ML estimates for possibly hypothetical materials (not calculations):

Al2TlAgS4 (P-1) | ML-r²SCAN+rVV10 | vibrational Helmholtz free energy at 50 K 39 meV/atom
LaCoIn5 (P4/mmm, No. 123) | ML-DFT-r2SCAN | vibrational Helmholtz free energy at 50 K 19 meV/atom
Tm2Mn3Nb2SiC4 (P2, No. 3) | ML-DFT-r2SCAN | vibrational Helmholtz free energy at 50 K 60 meV/atom
KSrMnRuO6 (P2_1/m, No. 11) | ML-DFT-r2SCAN | vibrational Helmholtz free energy at 50 K 59 meV/atom
WC-type ZrTe | ML-DFT-r2SCAN | vibrational Helmholtz free energy at 50 K 28 meV/atom
LiHgBi (Pnma, No. 62) | ML-DFT-r2SCAN | vibrational Helmholtz free energy at 50 K 18 meV/atom
C8H10F2MnN4O2 (C2/c, No. 15) | ML-r²SCAN+rVV10 | vibrational Helmholtz free energy at 50 K 194 meV/atom
MgGaAt5 (P2_1/m, No. 11) | ML-DFT-r2SCAN | vibrational Helmholtz free energy at 50 K 13 meV/atom
Ca3Nb9S16O8 (C2/m, No. 12) | ML-r²SCAN+U | vibrational Helmholtz free energy at 50 K 51 meV/atom
Zr8Nb9S41 (I2_12_12_1, No. 24) | ML-r²SCAN+rVV10 | vibrational Helmholtz free energy at 50 K 44 meV/atom
HgBa7Se8 (P-3m1) | ML-r²SCAN+rVV10 | vibrational Helmholtz free energy at 50 K 16 meV/atom
RaSr2Ge3O9 (P-1) | ML-DFT-r2SCAN | vibrational Helmholtz free energy at 50 K 64 meV/atom
Zn4NiAgF12 (P4_2/m, No. 84) | ML-DFT-r2SCAN | vibrational Helmholtz free energy at 50 K 47 meV/atom
Li2ZnSiO4 (Pmn2_1, No. 31) | ML-DFT-r2SCAN | vibrational Helmholtz free energy at 50 K 85 meV/atom
Cs2MnU3O11 (R-3c, No. 167) | ML-r²SCAN+U | vibrational Helmholtz free energy at 50 K 53 meV/atom
RaCaFe4O7 (Cc, No. 9) | ML-r²SCAN+U | vibrational Helmholtz free energy at 50 K 56 meV/atom
MgSc2Si6Pd3 (I4/mmm) | ML-DFT-r2SCAN | vibrational Helmholtz free energy at 50 K 41 meV/atom
MgNb8O14 (Pbam, No. 55) | ML-DFT-r2SCAN | vibrational Helmholtz free energy at 50 K 68 meV/atom
NaPbAt3 (Cc, No. 9) | ML-r²SCAN+rVV10 | vibrational Helmholtz free energy at 50 K 9 meV/atom
GdCo3C (Pm-3m) | ML-DFT-r2SCAN | vibrational Helmholtz free energy at 50 K 43 meV/atom
LaY3Si4Pd3Pt (P2/c, No. 13) | ML-DFT-r2SCAN | vibrational Helmholtz free energy at 50 K 32 meV/atom
Cs2BaGa4Ge4O16 (Iba2, No. 45) | ML-DFT-r2SCAN | vibrational Helmholtz free energy at 50 K 66 meV/atom
Na2TeO4 (Pbcn) | ML-DFT-r2SCAN | vibrational Helmholtz free energy at 50 K 64 meV/atom
Ca2ErRuO6 (P2_1/c, No. 14) | ML-DFT-r2SCAN | vibrational Helmholtz free energy at 50 K 61 meV/atom
ZnSbAsO6 (P-31c, No. 163) | ML-DFT-r2SCAN | vibrational Helmholtz free energy at 50 K 76 meV/atom
Ba2ZnO3 (Pnma, No. 62) | ML-DFT-r2SCAN | vibrational Helmholtz free energy at 50 K 41 meV/atom
LaZn2Sn2 (P4/nmm, No. 129) | ML-DFT-r2SCAN | vibrational Helmholtz free energy at 50 K 19 meV/atom
K6Na2IrRuO8 (C2/c) | ML-DFT-r2SCAN | vibrational Helmholtz free energy at 50 K 48 meV/atom
Ba3Mn3FeF15 (Pmm2, No. 25) | ML-r²SCAN+U | vibrational Helmholtz free energy at 50 K 41 meV/atom
Nd2S2Se (P-3m1, No. 164) | ML-DFT-r2SCAN | vibrational Helmholtz free energy at 50 K 29 meV/atom
Cd3SeTe2 (Fdd2, No. 43) | ML-r²SCAN+rVV10 | vibrational Helmholtz free energy at 50 K 18 meV/atom
Cu2InSbO4 (P1, No. 1) | ML-r²SCAN+rVV10 | vibrational Helmholtz free energy at 50 K 54 meV/atom